Estimates from a network trained on simulations (not first-principles results):

Formula, Theory, Remark, Result
"Hg₀.₆₈₇₅Zn₀.₃₁₂₅S₀.₅Te₀.₅/In₀.₆₈₇₅Al₀.₃₁₂₅As interface, coherently strained to (001)-oriented AlAs", ML-HSE06 with spin–orbit coupling, this method failed a lab check, hole barrier from Hg₀.₆₈₇₅Zn₀.₃₁₂₅S₀.₅Te₀.₅ into In₀.₆₈₇₅Al₀.₃₁₂₅As 0.1 eV
"Si₀.₂₈₁₂₅Ge₀.₇₁₈₇₅/Si₀.₁₈₇₅Ge₀.₈₁₂₅ interface, coherently strained to (001)-oriented Si₀.₃₇₅Ge₀.₆₂₅", ML-HSE06 with spin–orbit coupling, this method failed a lab check, hole barrier from Si₀.₂₈₁₂₅Ge₀.₇₁₈₇₅ into Si₀.₁₈₇₅Ge₀.₈₁₂₅ -0.1 eV
"In₀.₂₅Ga₀.₇₅As₀.₁₈₇₅Sb₀.₈₁₂₅/AlAs₀.₁₈₇₅Sb₀.₈₁₂₅ interface, coherently strained to (110)-oriented GaSb", ML-HSE06 with spin–orbit coupling, this method failed a lab check, hole barrier from In₀.₂₅Ga₀.₇₅As₀.₁₈₇₅Sb₀.₈₁₂₅ into AlAs₀.₁₈₇₅Sb₀.₈₁₂₅ 0.5 eV
"In₀.₃₁₂₅Ga₀.₆₈₇₅Sb/AlAs₀.₉₃₇₅P₀.₀₆₂₅ interface, coherently strained to (110)-oriented GaSb", ML-HSE06 with spin–orbit coupling, this method failed a lab check, hole barrier from In₀.₃₁₂₅Ga₀.₆₈₇₅Sb into AlAs₀.₉₃₇₅P₀.₀₆₂₅ 1.0 eV
"In₀.₅Ga₀.₅As₀.₅₆₂₅P₀.₄₃₇₅/AlAs₀.₄₃₇₅P₀.₁₈₇₅Sb₀.₃₇₅ interface, coherently strained to (001)-oriented Al₀.₉₃₇₅Ga₀.₀₆₂₅As", ML-HSE06 with spin–orbit coupling, this method failed a lab check, hole barrier from In₀.₅Ga₀.₅As₀.₅₆₂₅P₀.₄₃₇₅ into AlAs₀.₄₃₇₅P₀.₁₈₇₅Sb₀.₃₇₅ -0.1 eV
"Al₀.₅₆₂₅Ga₀.₄₃₇₅N/In₀.₁₈₇₅Al₀.₀₆₂₅Ga₀.₇₅N interface, coherently strained to (0001)-oriented ZnO", ML-HSE06 with spin–orbit coupling, this method failed a lab check, hole barrier from Al₀.₅₆₂₅Ga₀.₄₃₇₅N into In₀.₁₈₇₅Al₀.₀₆₂₅Ga₀.₇₅N -0.4 eV
"Zn₀.₃₇₅Cd₀.₆₂₅Se/In₀.₃₁₂₅Al₀.₆₈₇₅P interface, coherently strained to (001)-oriented InAs", ML-HSE06 with spin–orbit coupling, this method failed a lab check, hole barrier from Zn₀.₃₇₅Cd₀.₆₂₅Se into In₀.₃₁₂₅Al₀.₆₈₇₅P -0.4 eV
"Zn₀.₁₂₅Cd₀.₈₇₅S/Si₀.₉₃₇₅Ge₀.₀₆₂₅ interface, coherently strained to (110)-oriented Ge", ML-HSE06 with spin–orbit coupling, this method failed a lab check, hole barrier from Zn₀.₁₂₅Cd₀.₈₇₅S into Si₀.₉₃₇₅Ge₀.₀₆₂₅ -1.3 eV